Surrogate-model predictions

Task: estimate the surrogate DFT-HSE06 result for a Cd–F defect pair (Cd_Zn–F_O) in IGZO (InGaZnO₄) (P2/m) (alloy in an ordered configuration).
Answer: Eb (neutral defects, isolated defects minus complex) 0.09 eV

Q: What does ML-estimated DFT-HSE06 give for a Co–Cu defect pair (Coᵢ–Cuᵢ) in 4H-silicon carbide (P6₃mc)?
A: The Eb (Coᵢ[0] + Cuᵢ[+1] → (Coᵢ–Cuᵢ)[+1], isolated defects minus complex) is 0.59 eV.

Task: estimate the ML-predicted DFT-HSE06 result for a C–N defect pair (C_O–Nᵢ) in rutile (titanium dioxide).
Answer: Eb (C_O[0] + Nᵢ[-1] → (C_O–Nᵢ)[-1], isolated defects minus complex) 1.42 eV

Task: estimate the surrogate DFT-HSE06 result for a Hf–Sr defect pair (Hf_Si–Sr_Si) in alpha-quartz silica.
Answer: Eb (Hf_Si[0] + Sr_Si[+2] → (Hf_Si–Sr_Si)[+2], isolated defects minus complex) 0.74 eV

Q: What does estimated DFT-HSE06 give for Mn on Y's site next to interstitial Fe in cubic Y2O3 (Ia-3)?
A: The Eb (Mn_Y[0] + Feᵢ[+1] → (Mn_Y–Feᵢ)[+1], isolated defects minus complex) is 1.23 eV.

Q: What does ML-predicted DFT-HSE06 give for an As–F defect pair (As_P–F_P) in indium phosphide (InP)?
A: The Eb (Fermi energy at mid-gap, isolated defects minus complex) is 0.14 eV.

Task: estimate the ML-predicted DFT-HSE06 result for a Ba–P defect pair (Ba_Si–P_Si) in disilicon dinitride oxide (Si₂N₂O) (Cmc2₁).
Answer: Eb (Ba_Si[-2] + P_Si[+1] → (Ba_Si–P_Si)[-1], isolated defects minus complex) 2.02 eV

Task: estimate the ML-estimated DFT-HSE06 result for a Cu–In defect pair (Cu_Ga–In_Ga) in gallium nitride (GaN).
Answer: Eb (Fermi energy at mid-gap, isolated defects minus complex) 0.03 eV